Surrogate-model predictions

Al3Sc(111)/Y-terminated aluminium diboride-structured YB2(11−21)
functional: ML-r2SCAN+rVV10
remark: this method has passed no lab check, and failed one on pairs that react
work of separation: 1.77 J/m²

Pb(111) [Fm-3m]/IrO2(100) [P4_2/mnm] interface
functional: ML-r2SCAN+rVV10
work of separation: 2.12 J/m²

BaSiF6(11-20) [R-3m]/Ba2NF(0001) [R-3m] interface
functional: ML-r2SCAN+rVV10
work of separation: 0.73 J/m²

Zr2Si(001) [I4/mcm]/In(001) [I4/mmm] interface
functional: ML-r2SCAN+rVV10
work of separation: 2.64 J/m²

P4/mmm NbRu(101) on I4/mcm Hf2Ge(112)
functional: ML-r2SCAN+rVV10
work of separation: 3.8 J/m²

LiGa(110) [Fd-3m]/Dy(0001) [P6_3/mmc] interface
functional: ML-r2SCAN+rVV10
work of separation: 1.95 J/m²

Zr2Ni(211) [I4/mcm]/Ni2B(110) [I4/mcm] interface
functional: ML-r2SCAN+rVV10
work of separation: 4.8 J/m²

MgPd(111) [Pm-3m]/HfGe2(010) [Cmcm] interface
functional: ML-r2SCAN+rVV10
work of separation: 2.79 J/m²

Na(110) [Im-3m]/Ni3S2(21-31) [R32] interface
functional: ML-r2SCAN+rVV10
work of separation: 1.47 J/m²

CaIn2P2(0001) [P6_3/mmc]/BaPdS2(010) [Cmcm] interface
functional: ML-r2SCAN+rVV10
work of separation: 0.92 J/m²

NbP(103) [I4_1md]/SnSe(100) [Pnma] interface
functional: ML-r2SCAN+rVV10
remark: this method failed a lab check: work of separation
work of separation: 0.65 J/m²

BiInO3(100) [Pna2_1]/AlO2H(100) [Pnma] interface
functional: ML-r2SCAN+rVV10
work of separation: 0.96 J/m²

Pm-3m SmRh(111) on I4/mmm MoSi2(101)
functional: ML-r2SCAN+rVV10
work of separation: 3.76 J/m²

WB(112) [I4_1/amd]/MoTe2(001) [P2_1/m] interface
functional: ML-r2SCAN+rVV10
work of separation: 1.02 J/m²

P42/nmc HfO2(001) on P4/nmm LiOH(001)
functional: ML-r2SCAN+rVV10
work of separation: 0.68 J/m²

Im-3m Ta(100) on Pm-3m TmTl(110)
functional: ML-r2SCAN+rVV10
work of separation: 2.76 J/m²

TiRu(110) [Pm-3m]/SrY2O4(001) [Pnma] interface
functional: ML-r2SCAN+rVV10
remark: this method failed a lab check: work of separation
work of separation: 1.84 J/m²

SmRh(110) [Pm-3m]/CoGa(111) [Pm-3m] interface
functional: ML-r2SCAN+rVV10
work of separation: 3.51 J/m²

Nb3Au(110) [Pm-3n]/Fe3Al(110) [Fm-3m] interface
functional: ML-r2SCAN+rVV10
work of separation: 4.48 J/m²

LaPb3(100) [Pm-3m]/Tl(0001) [P6_3/mmc] interface
functional: ML-r2SCAN+rVV10
work of separation: 1.11 J/m²

Pm-3m Ti3InN(111) on R-3m SnSb2Te4(0001)
functional: ML-r2SCAN+rVV10
remark: this method failed a lab check: work of separation
work of separation: 1.76 J/m²

Al(111) [Fm-3m]/Rh(111) [Fm-3m] interface
functional: ML-r2SCAN+rVV10
work of separation: 4.84 J/m²

RuO2(100) [P4_2/mnm]/K2SO4(001) [Pnma] interface
functional: ML-r2SCAN+rVV10
remark: this method failed a lab check: work of separation
work of separation: 0.38 J/m²

Fm-3m ScSb(100) on Pbcn FeAl3Si2(001)
functional: ML-r2SCAN+rVV10
work of separation: 1.81 J/m²